{"compound": "Sc6AsTe3S2", "space_group": "C2/m", "method": "ML-r2SCAN", "interband ε2 at 0.75 eV": 15.7}